At the ML-r²SCAN+rVV10 with HSE06 band edges level, Co(0001)/orthorhombic perovskite-structured YAlO₃(010) shows a Φ_Bn of 3.97 eV.
At the ML-r²SCAN+rVV10 with HSE06 band edges level, AgMg(110) on Mg2SiO4(100) (olivine structure) shows a Φ_Bn of 2.48 eV.
According to ML-r²SCAN+rVV10 with HSE06 band edges, Au(111)/orthorhombic perovskite-structured CaZrO₃(001) has a Φ_Bn of 2.66 eV.
At the ML-r²SCAN+rVV10 with HSE06 band edges level, Ti(0001)/rock salt-structured KCl(110) shows a Φ_Bn of 1.15 eV.
According to ML-r²SCAN+rVV10 with HSE06 band edges, Au(001)/β-NaFeO2-structured LiGaO₂(100) has a Φ_Bn of 2.34 eV.
At the ML-r²SCAN+rVV10 with HSE06 band edges level, Ga(010)/X1 oxyorthosilicate-structured La₂SiO₅(−101) shows a Φ_Bn of 2.64 eV.
At the ML-r²SCAN+rVV10 with HSE06 band edges level, Nb(110)/monazite-structured LaPO₄(010) shows a Φ_Bn of 2.78 eV.
At the ML-r²SCAN+rVV10 with HSE06 band edges level, Cr(110) on CaO(001) (rock salt structure) shows a Φ_Bn of 2.04 eV.
At the ML-r²SCAN+rVV10 with HSE06 band edges level, Al₃Sc(111)/Ca-terminated orthorhombic perovskite-structured CaTiO₃(010) shows a Φ_Bn of 0.30 eV.
According to ML-r²SCAN+rVV10 with HSE06 band edges, Ga(010) on SnO2(110) (rutile structure) has a Φ_Bn of -0.38 eV.
At the ML-r²SCAN+rVV10 with HSE06 band edges level, Cu₃Au(111)/rock salt-structured MgO(001) shows a Φ_Bn of 3.89 eV.
At the ML-r²SCAN+rVV10 with HSE06 band edges level, Mo(110) on C(110) (diamond structure) shows a Φ_Bn of 4.14 eV.
At the ML-r²SCAN+rVV10 with HSE06 band edges level, Cu(111)/X2 oxyorthosilicate-structured Y₂SiO₅(001) shows a Φ_Bn of 3.39 eV.
At the ML-r²SCAN+rVV10 with HSE06 band edges level, Y(0001)/orthorhombic perovskite-structured CaZrO₃(001) shows a Φ_Bn of 0.75 eV.
At the ML-r²SCAN+rVV10 with HSE06 band edges level, Rh(111)/ZrO₂(101) (tetragonal zirconia type) shows a Φ_Bn of 2.28 eV.
According to ML-r²SCAN+rVV10 with HSE06 band edges, Cd(0001) on BiOCl(001) (matlockite structure) has a Φ_Bn of -0.17 eV.
At the ML-r²SCAN+rVV10 with HSE06 band edges level, Pd(111)/litharge-structured SnO(001) shows a Φ_Bn of -0.07 eV.
At the ML-r²SCAN+rVV10 with HSE06 band edges level, Pt(001)/TiO₂(110) (brookite type) shows a Φ_Bn of 0.80 eV.
According to ML-r²SCAN+rVV10 with HSE06 band edges, Cu₃Au(111)/rock salt-structured ScN(001) has a Φ_Bn of -0.09 eV.
According to ML-r²SCAN+rVV10 with HSE06 band edges, RuAl(110)/Ti-terminated tetragonal perovskite-structured PbTiO₃(100) has a Φ_Bn of 0.73 eV.
According to ML-r²SCAN+rVV10 with HSE06 band edges, In(101)/wolframite-structured InTaO₄(−111) has a Φ_Bn of 1.78 eV.
According to ML-r²SCAN+rVV10 with HSE06 band edges, Fe(110)/scheelite-structured HfGeO₄(001) has a Φ_Bn of 2.04 eV.
According to ML-r²SCAN+rVV10 with HSE06 band edges, Cu(111)/scheelite-structured BaWO₄(001) has a Φ_Bn of 2.13 eV.
At the ML-r²SCAN+rVV10 with HSE06 band edges level, Pt(001)/andalusite-structured Al₂SiO₅(001) shows a Φ_Bn of 4.29 eV.